ML estimates for real and hypothetical materials:

| formula | theory | remark | CBO (second layer relative to the first layer) [eV] |
|---|---|---|---|
| In0.875Ga0.125As0.5Sb0.5/InSb on GaSb(001) | ML-HSE06+SOC | this method failed a lab check | 0.47 |
| interface of Al0.25In0.75P with In0.0625Al0.25Ga0.6875As0.75P0.25 (substrate: GaAs(001)) | ML-HSE06+SOC | this method failed a lab check | 0.07 |
| In0.8125Al0.1875As/In0.9375Al0.0625As on InAs0.625P0.375(001) | ML-HSE06+SOC | this method failed a lab check | -0.17 |
| interface of In0.5Al0.125Ga0.375P with In0.375Al0.625As0.5625P0.4375 (substrate: AlAs0.375Sb0.625(001)) | ML-HSE06+SOC | this method failed a lab check | 0.18 |
| In0.6875Ga0.3125As/In0.375Ga0.625Sb on In0.375Ga0.625Sb(001) | ML-HSE06+SOC | this method failed a lab check | 0.74 |
| interface of GaAs with Al0.4375Ga0.5625As0.75Sb0.25 (substrate: GaAs(001)) | ML-HSE06+SOC | this method failed a lab check | 0.32 |
| interface of In0.5Al0.1875Ga0.3125As with Ga0.5Al0.5Sb (substrate: InP(001)) | ML-HSE06+SOC | this method failed a lab check | 0.71 |
| interface of ZnSe0.6875S0.3125 with GaP0.3125As0.6875 (substrate: GaAs0.8125P0.1875(001)) | ML-HSE06+SOC | this method failed a lab check | 0.08 |
| GaP0.0625Sb0.9375/InAs0.125P0.875 on InP(001) | ML-HSE06+SOC | this method failed a lab check | -0.58 |
| In0.4375Ga0.5625As0.4375Sb0.5625/In0.875Ga0.125As0.9375P0.0625 on InP(110) | ML-HSE06+SOC | this method failed a lab check | -0.47 |
| interface of CdSe0.8125S0.1875 with InAs (substrate: AlAs(110)) | ML-HSE06+SOC | this method failed a lab check | -0.01 |
| interface of Al0.5In0.5As with AlSb (substrate: InAs0.625P0.375(001)) | ML-HSE06+SOC | this method failed a lab check | 0.63 |
| interface of In0.3125Ga0.6875As0.6875P0.3125 with Ga0.6875Al0.3125As (substrate: GaAs(001)) | ML-HSE06+SOC | this method failed a lab check | 0.36 |
| In0.3125Ga0.6875Sb/InAs on InP(001) | ML-HSE06+SOC | this method failed a lab check | -0.85 |
| interface of AlP0.4375As0.5625 with In0.3125Al0.5Ga0.1875As0.25P0.75 (substrate: InP(001)) | ML-HSE06+SOC | this method failed a lab check | 0.20 |
| interface of In0.0625Ga0.9375As0.1875Sb0.8125 with InSb0.4375P0.5625 (substrate: InP(110)) | ML-HSE06+SOC | this method failed a lab check | -0.29 |